{"compound": "Hg2TeO4", "space_group": "P21/c", "method": "ML-HSE06", "estimated bandgap energy [eV]": 2.7}
{"compound": "Sb(0001) on AlF3(10−10) (rhombohedral trifluoride structure)", "method": "ML-r2SCAN+rVV10", "remark": "this method failed a lab check", "work of separation (WoS) [J/m^2]": 0.2}
{"compound": "In0.4375Ga0.5625P/In0.25Al0.5625Ga0.1875As0.75P0.25 on GaAs(001)", "method": "ML-HSE06 + SOC", "remark": "this method failed a lab check", "valence band offset (In0.4375Ga0.5625P relative to In0.25Al0.5625Ga0.1875As0.75P0.25) [eV]": -0.1}
{"compound": "CeFe2B2C", "space_group": "I4/mmm", "method": "ML-r2SCAN", "room-temperature resistivity [micro-ohm cm]": 37}